amorphous Ca38Si37P25 oxide | ML-r2SCAN+rVV10 (remark: a learned potential made the glass) | density 2.75 g/cm³
amorphous Ge41S28Te15Se16 | ML-r2SCAN+rVV10 (remark: a learned potential made the glass) | density 4.17 g/cm³
non-crystalline Se-Mn-Te (30 at.% Mn and 29 at.% Te, balance Se) | ML-r2SCAN+rVV10 (remark: a learned potential made the glass) | density 5.28 g/cm³
non-crystalline tin gallium zinc phosphorus oxide (Sn₀.₃₇Ga₀.₃₄Zn₀.₂₅P₀.₀₄O₁.₆) | ML-r2SCAN+rVV10 (remark: a learned potential made the glass) | density 5.80 g/cm³
amorphous Se63Zr37 oxide | ML-r2SCAN+rVV10 (remark: a learned potential made the glass) | density 4.45 g/cm³
amorphous Hf80Si20 oxynitride with 29% N | ML-r2SCAN+rVV10 (remark: a learned potential made the glass) | density 8.52 g/cm³
non-crystalline Hf-doped SiO₂ (11 cation % Hf) | ML-r2SCAN+rVV10 (remark: a learned potential made the glass) | density 2.83 g/cm³
amorphous Hf72La19Y9 oxynitride with 48% N | ML-r2SCAN+rVV10 (remark: a learned potential made the glass) | density 8.71 g/cm³
non-crystalline zinc silicon indium oxide (Zn₀.₅₄Si₀.₂₄In₀.₂₂O₁.₃₅) | ML-r2SCAN+rVV10 (remark: a learned potential made the glass) | density 5.03 g/cm³
amorphous Ge44Ti28Au28 oxide | ML-r2SCAN+rVV10 (remark: a learned potential made the glass) | density 5.33 g/cm³
amorphous Pt49Nb33Zr18 oxide | ML-r2SCAN+rVV10 (remark: a learned potential made the glass) | density 6.25 g/cm³
non-crystalline silicon phosphorus oxide (Si₀.₆₈P₀.₃₂O₂.₁₆) | ML-r2SCAN+rVV10 (remark: a learned potential made the glass) | density 2.33 g/cm³
non-crystalline barium lanthanum gallium hafnium oxide (Ba₀.₇La₀.₁₁Ga₀.₁₁Hf₀.₀₈O₁.₁₉) | ML-r2SCAN+rVV10 (remark: a learned potential made the glass) | density 5.78 g/cm³
non-crystalline GaBCaON (35.6 at.% Ga, 6.3 at.% B, 3.2 at.% Ca, 33 at.% O and 22 at.% N) | ML-r2SCAN+rVV10 (remark: a learned potential made the glass) | density 4.71 g/cm³
amorphous Ni70In15Si15 oxide | ML-r2SCAN+rVV10 (remark: a learned potential made the glass) | density 5.26 g/cm³
non-crystalline SiTiON (21.1 at.% Si, 15.9 at.% Ti, 40.9 at.% O and 22 at.% N) | ML-r2SCAN+rVV10 (remark: a learned potential made the glass) | density 3.20 g/cm³
a-Ni-B-Zr (28 at.% B and 18 at.% Zr, balance Ni) | ML-r2SCAN meta-GGA (remark: a learned potential made the glass) | density 7.63 g/cm³
non-crystalline tantalum aluminum niobium oxide (Ta₀.₅₂Al₀.₄Nb₀.₀₈O₂.₁) | ML-r2SCAN+rVV10 (remark: a learned potential made the glass) | density 6.01 g/cm³
amorphous P84La11Co5 oxynitride with 33% N | ML-r2SCAN+rVV10 (remark: a learned potential made the glass) | density 3.23 g/cm³
amorphous Sb47Al25Y16Zr12 oxynitride with 44% N | ML-r2SCAN+rVV10 (remark: a learned potential made the glass) | density 5.35 g/cm³
a-W₃Ta | ML-r2SCAN meta-GGA (remark: a learned potential made the glass) | density 16.61 g/cm³
non-crystalline WBaSiON (16.8 at.% W, 13.5 at.% Ba, 7.1 at.% Si, 31.3 at.% O and 31.3 at.% N) | ML-r2SCAN+rVV10 (remark: a learned potential made the glass) | density 6.35 g/cm³
non-crystalline tantalum germanium oxide (Ta₀.₅₉Ge₀.₄₁O₂.₂₉₅) | ML-r2SCAN+rVV10 (remark: a learned potential made the glass) | density 6.08 g/cm³
non-crystalline AlBON (22.1 at.% Al, 21.3 at.% B, 39.6 at.% O and 17 at.% N) | ML-r2SCAN+rVV10 (remark: a learned potential made the glass) | density 2.63 g/cm³
amorphous Si73Cu27 oxynitride with 49% N | ML-r2SCAN+rVV10 (remark: a learned potential made the glass) | density 3.24 g/cm³
non-crystalline ZrLuAlON (15.7 at.% Zr, 12.5 at.% Lu, 12.1 at.% Al, 43 at.% O and 16.7 at.% N) | ML-r2SCAN+rVV10 (remark: a learned potential made the glass) | density 6.25 g/cm³
non-crystalline tungsten tin germanium oxide (W₀.₄₅Sn₀.₄₁Ge₀.₁₄O₂.₄₅) | ML-r2SCAN+rVV10 (remark: a learned potential made the glass) | density 5.81 g/cm³
non-crystalline In-Y-O (cation ratio In:Y = 60:40) | ML-r2SCAN+rVV10 (remark: a learned potential made the glass) | density 6.17 g/cm³
non-crystalline indium zinc tin hafnium oxide (In₀.₆₇Zn₀.₁₉Sn₀.₁Hf₀.₀₄O₁.₄₇₅) | ML-r2SCAN+rVV10 (remark: a learned potential made the glass) | density 6.82 g/cm³
non-crystalline hafnium lanthanum phosphorus oxide (Hf₀.₆₉La₀.₁₈P₀.₁₃O₁.₉₇₅) | ML-r2SCAN+rVV10 (remark: a learned potential made the glass) | density 7.81 g/cm³
non-crystalline aluminum magnesium hafnium tantalum oxide (Al₀.₃₉Mg₀.₂₆Hf₀.₂₂Ta₀.₁₃O₁.₆₁) | ML-r2SCAN+rVV10 (remark: a learned potential made the glass) | density 5.78 g/cm³
amorphous Si37Al31Na32 oxide | ML-r2SCAN+rVV10 (remark: a learned potential made the glass) | density 2.44 g/cm³